# Properties predicted by machine learning for known or invented materials

[ML-r2SCAN] BaPt10Y (Pmmm): estimated band gap = 0.00 eV
[ML-r2SCAN] largely disordered Pb3Zr on amorphous ZrO2 (remark: a learned potential made the glass): unrelaxed work of separation = 1.40 J m-2
[ML-DD-RSH-CAM] GeHf3O8 (I-42m), native Hf interstitial (Hf_{i}) (remark: further charges may be stable): (+/0) defect level above the top of the valence band = 5.34 eV
[ML-HSE06] BiRhO3 (R3c): estimated band gap = 2.05 eV